Machine-learning estimates for materials that may not exist (not calculations):

BaSr<sub>3</sub>Cu<sub>8</sub>Si<sub>6</sub>Pd<sub>2</sub> (space group P-4m2), Si_Cu + Cu_Si antisite pair, charge: 0 | ML-DFT (r2SCAN) | energy to exchange two nearby atoms 0.29 eV
Ba<sub>2</sub>NiWS<sub>6</sub> (space group Immm), Ni_W + W_Ni antisite pair, charge: 0 | ML-r2SCAN+U | energy to exchange two nearby atoms 2.10 eV
Nb<sub>3</sub>Ga (space group Pm-3n), Ga_Nb + Nb_Ga antisite pair, charge: 0 | ML-DFT (r2SCAN) | energy to exchange two nearby atoms -0.03 eV
AlAs (aluminium arsenide) (space group P6<sub>3</sub>mc), As_Al + Al_As antisite pair, charge: 0 | ML-r2SCAN+rVV10 | energy to exchange two nearby atoms 3.43 eV
NbMoAs (space group Pnma), Mo_Nb + Nb_Mo antisite pair, charge: 0 | ML-DFT (r2SCAN) | energy to exchange two nearby atoms 0.80 eV
Y<sub>2</sub>GeO<sub>5</sub> (yttrium oxyorthogermanate) (space group C2/c), Ge_Y + Y_Ge antisite pair, charge: 0 | ML-DFT (r2SCAN) | energy to exchange two nearby atoms 3.29 eV
ordered Hg<sub>0.25</sub>Zn<sub>0.75</sub>S (space group P-43m), Hg_Zn + Zn_Hg antisite pair, charge: 0 | ML-DFT (r2SCAN) | energy to exchange two nearby atoms -0.01 eV
MnPd4Al5 (space group P4/mmm), Pd and Al on each other's sites, charge: 0 | ML-DFT (r2SCAN) | energy to exchange two nearby atoms 1.04 eV
ordered In<sub>0.5</sub>Al<sub>0.5</sub>Sb (space group R3m), Al_In + In_Al antisite pair, charge: 0 | ML-r2SCAN+rVV10 | energy to exchange two nearby atoms -0.11 eV
YBiMg<sub>6</sub>O<sub>9</sub> (space group P2<sub>1</sub>/m), Bi_Y + Y_Bi antisite pair, charge: 0 | ML-DFT (r2SCAN) | energy to exchange two nearby atoms 0.06 eV
NiRhBaZn (space group P1), Ba_Ni + Ni_Ba antisite pair, charge: 0 | ML-DFT (r2SCAN) | energy to exchange two nearby atoms 3.15 eV
LaMg<sub>6</sub>Zn<sub>6</sub>Pt<sub>7</sub> (space group R3m), Mg_Pt + Pt_Mg antisite pair, charge: 0 | ML-DFT (r2SCAN) | energy to exchange two nearby atoms 1.05 eV
YAl<sub>2</sub>Bi<sub>3</sub>WO<sub>11</sub> (space group C2/m), W_Al + Al_W antisite pair, charge: 0 | ML-DFT (r2SCAN) | energy to exchange two nearby atoms 1.01 eV
BPd<sub>2</sub> (space group Immm), Pd_B + B_Pd antisite pair, charge: 0 | ML-DFT (r2SCAN) | energy to exchange two nearby atoms 2.51 eV
HfTe<sub>2</sub>O<sub>8</sub> (space group R-3m), Hf_Te + Te_Hf antisite pair, charge: 0 | ML-DFT (r2SCAN) | energy to exchange two nearby atoms 1.80 eV
Ag<sub>2</sub>MgSnSe<sub>4</sub> (space group I-4), Ag_Mg + Mg_Ag antisite pair, charge: 0 | ML-DFT (r2SCAN) | energy to exchange two nearby atoms 0.27 eV
EuPtNi (space group P2<sub>1</sub>3), Pt_Ni + Ni_Pt antisite pair, charge: 0 | ML-DFT (r2SCAN) | energy to exchange two nearby atoms 0.62 eV
NiP<sub>4</sub>F<sub>12</sub> (space group I-43m), P_F + F_P antisite pair, charge: 0 | ML-DFT (r2SCAN) | energy to exchange two nearby atoms 4.82 eV
YTaN<sub>2</sub> (space group P-42<sub>1</sub>m), Ta_Y + Y_Ta antisite pair, charge: 0 | ML-DFT (r2SCAN) | energy to exchange two nearby atoms 2.71 eV
Fe2VCu (space group Fm-3m), Cu and Fe on each other's sites, charge: 0 | ML-DFT (r2SCAN) | energy to exchange two nearby atoms -0.17 eV
HfCoSi (space group Pnma), Co_Si + Si_Co antisite pair, charge: 0 | ML-DFT (r2SCAN) | energy to exchange two nearby atoms 2.66 eV
Mg(SeH)<sub>2</sub> (space group P-3m1), H_Se + Se_H antisite pair, charge: 0 | ML-r2SCAN+rVV10 | energy to exchange two nearby atoms 3.57 eV
PdAs<sub>2</sub> (palladium diarsenide) (space group Fm-3m), Pd_As + As_Pd antisite pair, charge: 0 | ML-DFT (r2SCAN) | energy to exchange two nearby atoms 1.83 eV
U<sub>2</sub>Co<sub>3</sub>Ge (space group P6<sub>3</sub>/mmc), Co_Ge + Ge_Co antisite pair, charge: 0 | ML-DFT (r2SCAN) | energy to exchange two nearby atoms 1.70 eV